Machine-learning estimates, not calculations

Calculations on the cubic TbHg (110)/trigonal V6C5 (0001) interface with ML-estimated r²SCAN+rVV10 yield an ideal work of separation (W_sep) of 3.38 J m⁻².
With ML-estimated r²SCAN+rVV10, we obtain for the orthorhombic LaRh (010)/orthorhombic Ba5Sb4 (100) interface (remark: this method failed a lab check: work of separation) an ideal work of separation (W_sep) of 1.02 J m⁻².
Calculations on Pm-3m SrHg(110) on P21/c LaTaO4(001) with ML-estimated r²SCAN+rVV10 (remark: this method failed a lab check: work of separation) yield an ideal work of separation (W_sep) of 1.24 J m⁻².
Calculations on the orthorhombic YSi (001)/orthorhombic LaRh (010) interface with ML-estimated r²SCAN+rVV10 yield an ideal work of separation (W_sep) of 1.79 J m⁻².
Calculations on the C49 HfGe2 (010)/cubic LaSn3 (100) interface with ML-estimated r²SCAN+rVV10 yield an ideal work of separation (W_sep) of 1.85 J m⁻².
With ML-estimated r²SCAN+rVV10, we obtain for the hexagonal Sm (0001)/TiAl3-type NbGa3 (101) interface an ideal work of separation (W_sep) of 2.92 J m⁻².
Calculations on the hexagonal Hf5Si3 (10-11)/tetragonal Mo2N (100) interface with ML-estimated r²SCAN+rVV10 yield an ideal work of separation (W_sep) of 3.51 J m⁻².
With ML-estimated r²SCAN+rVV10, we obtain for the bcc Cr (111)/cubic SrO (100) interface (remark: this method failed a lab check: work of separation) an ideal work of separation (W_sep) of 1.75 J m⁻².
With ML-estimated r²SCAN+rVV10, we obtain for the monoclinic PbTi3O7 (001)/orthorhombic ThS2 (001) interface an ideal work of separation (W_sep) of 1.18 J m⁻².
With ML-estimated r²SCAN+rVV10, we obtain for the cubic ZrO2 (110)/cubic Lu2Ti2O7 (100) interface an ideal work of separation (W_sep) of 1.77 J m⁻².
With ML-estimated r²SCAN+rVV10, we obtain for Fm-3m Cu(100) on Pmn21 Ag3PSe4(010) (remark: this method failed a lab check: work of separation) an ideal work of separation (W_sep) of 1.44 J m⁻².
With ML-estimated r²SCAN+rVV10, we obtain for the cubic HfRu (111)/tetragonal V3B2 (110) interface an ideal work of separation (W_sep) of 5.19 J m⁻².
With ML-estimated r²SCAN+rVV10, we obtain for the CuAu-I-type MnPt (001)/spinel ZnCr2O4 (100) interface (remark: this method failed a lab check: work of separation) an ideal work of separation (W_sep) of 2.75 J m⁻².
With ML-estimated r²SCAN+rVV10, we obtain for P-3m1 TiTe2(0001) on C2/m In2Ge2O7(110) (remark: this method failed a lab check: work of separation) an ideal work of separation (W_sep) of 0.32 J m⁻².
With ML-estimated r²SCAN+rVV10, we obtain for the NaCl-type PaN (111)/monoclinic ZnSiO3 (100) interface (remark: this method failed a lab check: work of separation) an ideal work of separation (W_sep) of 2.4 J m⁻².
Calculations on Ca(111) on Al-ended Nb2AlC(0001) (211 MAX structure) with ML-estimated r²SCAN+rVV10 (remark: this method has passed no lab check, and failed one on pairs that react) yield a separation work of 1.84 J m⁻².
Calculations on the L12 TmIn3 (110)/tetragonal Zr2Ni (110) interface with ML-estimated r²SCAN+rVV10 yield an ideal work of separation (W_sep) of 3.01 J m⁻².
With ML-estimated r²SCAN+rVV10, we obtain for the L12 VRh3 (100)/cubic ScAl3 (100) interface an ideal work of separation (W_sep) of 4.95 J m⁻².
Calculations on Pa-3 CuS2(110) on Fm-3m Au(110) with ML-estimated r²SCAN+rVV10 yield an ideal work of separation (W_sep) of 1.3 J m⁻².
With ML-estimated r²SCAN+rVV10, we obtain for Pm-3m PaIr3(111) on P-6m2 NbN(10-10) an ideal work of separation (W_sep) of 2.85 J m⁻².
With ML-estimated r²SCAN+rVV10, we obtain for the monoclinic HfTe3 (001)/cubic FeNi3 (110) interface an ideal work of separation (W_sep) of 1.79 J m⁻².
With ML-estimated r²SCAN+rVV10, we obtain for the body-centered cubic Mo (110)/B1 NaH (100) interface (remark: this method failed a lab check: work of separation) an ideal work of separation (W_sep) of 1.11 J m⁻².
With ML-estimated r²SCAN+rVV10, we obtain for the cubic LaRu2 (100)/orthorhombic Bi2TeO5 (100) interface (remark: this method failed a lab check: work of separation) an ideal work of separation (W_sep) of 1.58 J m⁻².
With ML-estimated r²SCAN+rVV10, we obtain for Fddd TiSi2(001) on P-3m1 CaZn2P2(0001) (remark: this method failed a lab check: work of separation) an ideal work of separation (W_sep) of 1.4 J m⁻².